ML estimates

ZnO(10-10) (P6_3mc) covered by HgF2(110) (Fm-3m) / ML-r2SCAN+rVV10 / closest atomic contact across the interface: 1.98 Å
I4/mmm MoSi2(001) on R-3c AlF3(01-12) / ML-r2SCAN+rVV10 / closest atomic contact across the interface: 1.89 Å
BeSe(110) (F-43m) covered by CsPbF3(100) (Pm-3m) / ML-r2SCAN+rVV10 / closest atomic contact across the interface: 1.54 Å
I4/mcm Ta2Ni(211) on F-43m GeC(110) / ML-r2SCAN+rVV10 / closest atomic contact across the interface: 2.02 Å
Ag3PO4(100) (P-43n) covered by Na(100) (Im-3m) / ML-r2SCAN+rVV10 / closest atomic contact across the interface: 2.25 Å
HfO2(001) (Pbca) covered by MgV2O6(001) (C2/m) / ML-r2SCAN+rVV10 / closest atomic contact across the interface: 1.89 Å
C2/m SrBi2O4(100) on P63/m Si3N4(10-10) / ML-r2SCAN+rVV10 / closest atomic contact across the interface: 1.62 Å
MgB7(001) (Imma) covered by CsBr(110) (Pm-3m) / ML-r2SCAN+rVV10 / closest atomic contact across the interface: 2.39 Å
AlInN2(100) (Pmc2_1) [wurtzite (11-20)] covered by BaTiO3(100) (Amm2), coincidence cell 3 / ML-r2SCAN+rVV10 / closest atomic contact across the interface: 1.85 Å
PtSb(10-10) (P6_3/mmc) covered by Ir(100) (Fm-3m) / ML-r2SCAN+rVV10 / closest atomic contact across the interface: 2.56 Å
Pd4Se(100) (P-42_1c) covered by Pt3Ge2(001) (Pnma) / ML-r2SCAN+rVV10 / closest atomic contact across the interface: 2.45 Å
P63/mmc MoSe2(0001) on R-3m NaTmS2(10-14) / ML-r2SCAN+rVV10 / closest atomic contact across the interface: 3.35 Å
TiGe2(111) (Fddd) covered by Ni3Se2(10-11) (R32) / ML-r2SCAN+rVV10 / closest atomic contact across the interface: 2.29 Å
YSi(010) (Cmcm) covered by TaN(10-10) (P-6m2), coincidence cell 4 / ML-r2SCAN+rVV10 / closest atomic contact across the interface: 2.30 Å
TaN(10-10) (P-6m2) covered by LiCl(100) (Fm-3m) / ML-r2SCAN+rVV10 / closest atomic contact across the interface: 2.32 Å
NbSb2(20-1) (C2/m) covered by Al(100) (Fm-3m) / ML-r2SCAN+rVV10 / closest atomic contact across the interface: 2.65 Å